Machine-learning estimates for real and hypothetical materials:

crystal	symmetry	functional	estimated smallest direct band-gap energy Eg,dir [eV]
Ag2CdSiSe2S2	C2	ML-HSE06	1.86
Fe(CO₃)F	Pna2₁, No. 33	ML-r2SCAN+U+rVV10	2.52
Na₂Y₂Ti₃O₁₀	I4/mmm, No. 139	ML-HSE06	3.86
lanthanum sulfide bromide	F-43m, No. 216	ML-HSE06	4.23
C₁₆H₂₂N₂O₄S	P1, No. 1	ML-HSE06	3.50
Sr₂Zn₄CuNi₂O₉	P-3m1, No. 164	ML-r2SCANh	1.86
LiAl₃CoH₈F₅	Pmna, No. 53	ML-r2SCAN+U	3.68
Cr₇In₃S₁₅	Pnma, No. 62	ML-r2SCAN	1.12
C₁₄H₁₀N₄	P2₁/c, No. 14	ML-HSE06	3.61
CoGeTe₃SO₉	P2/m, No. 10	ML-HSE06	3.89
Co₂TiTa₂O₈	C2/c, No. 15	ML-r2SCAN+U	1.29
ordered RbNa₀.₅Li₀.₅ZnS₂	Cc, No. 9	ML-HSE06	3.58